Estimated by a model fitted to DFT

Bi (0001)–IrO₂ (100) interface; ML-estimated r2SCAN+rVV10 (remark: this method has passed no lab check, and failed one on pairs that react); work of separation: 1.3 J m⁻²
Cu₃TaSe₄ (110)/NaCl (100) stack; ML-estimated r2SCAN+rVV10; work of separation: 0.4 J m⁻²
Ni₂Si (001)/Ru (10-10) stack; ML-estimated r2SCAN+rVV10; work of separation: 4.6 J m⁻²
Os (0001)–CaTiO₃ (001) interface; ML-estimated r2SCAN+rVV10 (remark: this method failed a lab check: a work of adhesion's change between two substrates); work of separation: 1.5 J m⁻²
Si (111)/RbHoS₂ (0001) stack; ML-estimated r2SCAN+rVV10; work of separation: 0.3 J m⁻²
Pd₂B (010)/ZrSe₂ (0001) stack; ML-estimated r2SCAN+rVV10 (remark: this method failed a lab check: work of separation); work of separation: 1 J m⁻²
LaRh (001)/Mg (10-10) stack; ML-estimated r2SCAN+rVV10; work of separation: 1.7 J m⁻²
Pnma CaH2(001) on F-43m CuI(100); ML-estimated r2SCAN+rVV10; work of separation: 0.9 J m⁻²
DyH₂ (111)/ZrB₂ (10-11) stack; ML-estimated r2SCAN+rVV10; work of separation: 2.2 J m⁻²
LaNi₂ (110)/ScTaO₄ (110) stack; ML-estimated r2SCAN+rVV10 (remark: this method failed a lab check: work of separation); work of separation: 1.8 J m⁻²
CdSiAs₂ (101)/CuInSe₂ (101) stack; ML-estimated r2SCAN+rVV10; work of separation: 0.5 J m⁻²
P-6m2 TaN(11-20) on I41/amd TiO2(101); ML-estimated r2SCAN+rVV10 (remark: this method failed a lab check: work of separation); work of separation: 2.8 J m⁻²
Ce (111)–CaF₂ (111) interface; ML-estimated r2SCAN+rVV10 (remark: this method failed a lab check: a work of adhesion's change between two substrates); work of separation: 0.7 J m⁻²
δ-NbN (100)/Cu₂CdSiTe₄ (103) stack; ML-estimated r2SCAN+rVV10 (remark: this method failed a lab check: work of separation); work of separation: 1 J m⁻²
TmTl (111)/LaH₂ (111) stack; ML-estimated r2SCAN+rVV10; work of separation: 1.5 J m⁻²
CuSe₂ (001)/SrO (100) stack; ML-estimated r2SCAN+rVV10 (remark: this method failed a lab check: work of separation); work of separation: 0.5 J m⁻²